Estimates, from a fitted model

It is well established that the ML-estimated C11 of Al₁₄.₂₁Ga₆.₀₉V₂ is 155 GPa.